Machine-learning estimates, not calculations

When a cubic ZrN (100)/spinel Ag2MoO4 (110) stack is calculated with surrogate r²SCAN+rVV10 (remark: this method failed a lab check: work of separation), the work of separation per unit area is 2.83 J m⁻².
We ran surrogate r²SCAN+rVV10 on a hexagonal Tb (0001)/cubic PrN (100) stack (remark: this method failed a lab check: work of separation) and found that its work of separation per unit area is 2.06 J m⁻².